ML-HSE predicts that Li2V3Ga2Ge3O5 (space group R-3m) has an estimated energy gap of 0.0 eV.
ML-HSE predicts that the (310) surface of YTaO4 (space group C2/c) (from the bulk band edges) has an IP of 8.3 eV.
ML-r2SCAN+rVV10 predicts that PtTe2(0001) grown on Mg2PN3(100) (remark: this method failed a lab check) has an ideal work of separation of 0.5 J/m^2.
ML-r²SCAN gives the BiAsO3(010) surface (space group P-1, triclinic) a surface energy of 0.2 J/m^2.
ML-HSE predicts that Mg4TeSe2S (space group Pmm2) has an estimated energy gap of 2.9 eV.
ML-r2SCAN+rVV10 with HSE06 band edges predicts that Fm-3m SrO(100) on P63mc ZnO(10-10) has a ΔE_v (SrO relative to ZnO) of 0.1 eV.
ML-r²SCAN predicts that Cu2AgAu9 (space group P4/mmm, tetragonal) has a Drude plasma frequency of 7.8 eV.
ML-RPBE predicts that the (101) surface of TaInAl (space group P4/nmm) has a carbon adsorption energy calculated with the RPBE functional of 1.8 eV.
ML-r2SCAN+rVV10 with HSE06 band edges gives an AuZn(110)/NaInSe2(10-14) Schottky contact (remark: this method failed a lab check) an n-type barrier height of 0.2 eV.
ML-r2SCAN+rVV10 with HSE06 band edges predicts that Pt(001) on top of BaO(001) has an n-type barrier height of 1.6 eV.
ML-r²SCAN gives BaSn2Ge5O12 (space group C2/m) (at 300 K) a monoisotopic lattice thermal conductivity of 2.9 W/m·K.
ML-HSE06+D3 gives BaLu3I9Br4 (space group R3, rhombohedral) a formation enthalpy of -1.6 eV per atom.
ML-r2SCAN+rVV10 predicts that RhSeF (space group P3m1, trigonal) (300 K) has a monoisotopic lattice thermal conductivity of 23 W/m·K.
ML-r2SCAN on a learned potential's paths predicts that V_Zr migration in Zr2Ti6SbC3 (space group R3m, rhombohedral) (path: the easiest) has a migration energy of 2.6 eV.
ML-r2SCAN+rVV10 gives Pm-3m SrZrO3(110) on R-3m Bi2Te2S(0001) (remark: this method failed a lab check) an ideal work of separation of 0.3 J/m^2.
ML-HSE gives Sr4Ti5Te3O23 (space group P1, triclinic) a high-frequency relative permittivity of 3.8.
ML-r2SCAN+rVV10 with HSE06 band edges predicts that a Fe(100)/WO3(001) Schottky contact (remark: this method failed a lab check) has an n-type barrier height of -0.8 eV.
ML-r2SCAN+U+rVV10 gives KBaAg2Te4 (space group I4mm, tetragonal) an estimated energy gap of 0.0 eV.
ML-r2SCAN+rVV10 gives Na2TmBiS4 (space group Fd-3m, cubic) a formation enthalpy of -1.5 eV per atom.
ML-r²SCAN predicts that WB2 on H-terminated diamond(001) has an areal energy density of the interface of 2.8 J/m^2.
ML-r2SCAN+rVV10 with HSE06 band edges predicts that Ag vacancy in SrCa5In2AgAsS11 (space group P-1) (remark: further charges may be stable) has an ε(0/-) − E_v of 0.4 eV.
ML-r2SCAN on a learned potential's paths predicts that P migration by the vacancy mechanism in NaBaPO4 (space group P3m1) (charge: 2, path: the easiest) has a migration energy of 1.9 eV.
ML-r2SCAN+rVV10 predicts that Os(0001) on top of graphite-type C(0001) (remark: this method failed a lab check) has an ideal work of separation of 0.6 J/m^2.
an ML model of the study of a defect (r2SCAN, against HSE06's band edges) predicts that interstitial Co in LaAl3O6 (space group R3) (remark: further charges may be stable) has a defect formation enthalpy at mid-gap E_F under the growth conditions most favourable to the defect of 3.3 eV.